Y₂InRhO₆ in #11, (100)-oriented surface
functional: ML-r²SCAN
E_vac − E_VBM: 4.51 eV

YOCl (yttrium oxide chloride) in #129, (111)-oriented surface
functional: ML-r²SCAN
E_vac − E_VBM: 6.62 eV

RbNa(SH)2 in I4/m, (310) surface
functional: ML-r²SCAN
E_vac − E_VBM: 4.91 eV

Cu2Eu2O5 in Pna21, (110) surface
functional: ML-r²SCAN
E_vac − E_VBM: 4.45 eV

PbGeS₃ in #14, (100)-oriented surface
functional: ML-r²SCAN
E_vac − E_VBM: 5.93 eV

GeSbSe2I in R-3m, (0001) surface
functional: ML-r²SCAN+rVV10
E_vac − E_VBM: 5.50 eV

Ca2CdTe3 in Cc, (010) surface
functional: ML-r²SCAN
E_vac − E_VBM: 5.67 eV

ordered CaSe₀.₇₅S₀.₂₅ in #2, (001)-oriented surface
functional: ML-r²SCAN+D4
E_vac − E_VBM: 5.09 eV

Sr5Hf2N6 in P-1, (001) surface
functional: ML-r²SCAN
E_vac − E_VBM: 2.04 eV

MgZnRuO₄ in #74, (013)-oriented surface
functional: ML-r²SCAN
E_vac − E_VBM: 4.50 eV

RbBa₂US₅ in #71, (001)-oriented surface
functional: ML-r²SCAN
E_vac − E_VBM: 3.62 eV

LaSr₂H₇ in #129, (103)-oriented surface
functional: ML-r²SCAN
E_vac − E_VBM: 4.51 eV

KCoW2O8 in P2/c, (010) surface
functional: ML-r²SCAN
E_vac − E_VBM: 5.70 eV

SbSeF₂ in #2, (211)-oriented surface
functional: ML-r²SCAN+rVV10
E_vac − E_VBM: 6.46 eV

CaGe2B2O8 in Pnma, (100) surface
functional: ML-r²SCAN
E_vac − E_VBM: 7.25 eV

Zn3Ge2O7 in Cmc21, (100) surface
functional: ML-r²SCAN
E_vac − E_VBM: 6.51 eV